# Estimates from a network trained on simulations for real and hypothetical materials (not calculations)

1. SrRhIrB₂ (#119), neutral V_Rh defect, Rh-rich conditions: ML-DFT-r2SCAN E_form 3.66 eV
2. NaAgRu₂O₄F₃ (#136): ML-DFT-r2SCAN ω_p 1.78 eV
3. amorphous Se₅₁Ge₄₀Ga₉: ML-DFT-HSE06 (remark: a learned potential made the glass) predicted E_g (without band tails) 1.92 eV
4. Ca₄CoAu (#15): ML-DFT-r2SCAN predicted E_g 0.00 eV